Q: What does ML-r2SCAN give for Ag4Pt13Y6 [No. 229]?
A: The vibrational free energy (200 K) is -12.6 meV/atom.

Q: What does ML-r²SCAN+rVV10 give for CuFrPuS3 [No. 63]?
A: The vibrational free energy (200 K) is 0.0 meV/atom.

Task: estimate the ML-r2SCAN result for Ca2Ga2O5 [No. 69].
Answer: vibrational free energy (200 K) 52.4 meV/atom

Q: What does ML-r2SCAN give for B6Ba7O18Zr [No. 148]?
A: The vibrational free energy (200 K) is 67.0 meV/atom.

Task: estimate the ML-r2SCAN result for Cu3Ir9Ni4W2Zn [No. 123].
Answer: vibrational free energy (200 K) 7.1 meV/atom

Task: estimate the ML-r²SCAN+U result for CoO8Sr4Ta [No. 65].
Answer: vibrational free energy (200 K) 45.9 meV/atom

Task: estimate the ML-r2SCAN result for InPdSc4 [No. 216].
Answer: vibrational free energy (200 K) 1.2 meV/atom

Q: What does ML-r²SCAN+rVV10 give for SbTbTe3 [No. 160]?
A: The vibrational free energy (200 K) is -23.3 meV/atom.

Q: What does ML-r²SCAN+U give for Tb3MnGa5O14 [P3]?
A: The vibrational free energy (200 K) is 56.6 meV/atom.

Task: estimate the ML-r2SCAN result for InN2Sc [No. 115].
Answer: vibrational free energy (200 K) 56.0 meV/atom

Task: estimate the ML-r²SCAN+rVV10 result for N6O3Zr6 [No. 199].
Answer: vibrational free energy (200 K) 62.0 meV/atom

Task: estimate the ML-r2SCAN result for O6RhSSr2 [No. 14].
Answer: vibrational free energy (200 K) 57.2 meV/atom

Task: estimate the ML-r2SCAN result for YCoSi2 [Immm].
Answer: vibrational free energy (200 K) 30.6 meV/atom

Task: estimate the ML-r2SCAN result for Fe20Ga24In16Y5 [No. 63].
Answer: vibrational free energy (200 K) 0.6 meV/atom

Task: estimate the ML-r2SCAN result for CaMg3Sn2 [C2/m].
Answer: vibrational free energy (200 K) 1.7 meV/atom

Q: What does ML-r2SCAN give for Ga4GeRb [No. 31]?
A: The vibrational free energy (200 K) is -8.9 meV/atom.

Q: What does ML-r2SCAN give for SrCaMg2Ag4P4 [P-1]?
A: The vibrational free energy (200 K) is 4.8 meV/atom.

Q: What does ML-r2SCAN give for CuSiZr [No. 139]?
A: The vibrational free energy (200 K) is 25.0 meV/atom.

Task: estimate the ML-r2SCAN result for lithium tetrafluoroborate (LiBF4) [No. 63].
Answer: vibrational free energy (200 K) 70.7 meV/atom

Q: What does ML-r²SCAN+U give for HfO6ScW [No. 102]?
A: The vibrational free energy (200 K) is 57.7 meV/atom.

Task: estimate the ML-r2SCAN result for BPt6 [No. 70].
Answer: vibrational free energy (200 K) -0.1 meV/atom

Task: estimate the ML-r2SCAN result for Ag8BrMo8N7O40 [No. 25].
Answer: vibrational free energy (200 K) 61.3 meV/atom

Q: What does ML-r²SCAN+U give for Rb2Co3V2O8(OH)2 [C2/m]?
A: The vibrational free energy (200 K) is 77.9 meV/atom.

Task: estimate the ML-r2SCAN result for AgLiO [No. 139].
Answer: vibrational free energy (200 K) 40.4 meV/atom

Task: estimate the ML-r²SCAN+rVV10 result for AsNa4S8Sc3 [No. 166].
Answer: vibrational free energy (200 K) 19.2 meV/atom

Task: estimate the ML-r2SCAN result for Ca3Ga3SbSi2O14 [P321].
Answer: vibrational free energy (200 K) 65.7 meV/atom

Task: estimate the ML-r2SCAN result for Sr2Rh5Si4 [Fmmm].
Answer: vibrational free energy (200 K) 17.3 meV/atom

Q: What does ML-r²SCAN+rVV10 give for CdGa2O5SeSi [No. 155]?
A: The vibrational free energy (200 K) is 55.6 meV/atom.

Q: What does ML-r2SCAN give for cadmium diphosphide (CdP2) [No. 96]?
A: The vibrational free energy (200 K) is 22.5 meV/atom.

Task: estimate the ML-r2SCAN result for FeTa6V [No. 139].
Answer: vibrational free energy (200 K) 2.1 meV/atom

Q: What does ML-r²SCAN+U give for SrZnO4 [P21/c]?
A: The vibrational free energy (200 K) is 45.0 meV/atom.

Q: What does ML-r²SCAN+U give for B2NiO6Sr2 [No. 12]?
A: The vibrational free energy (200 K) is 76.5 meV/atom.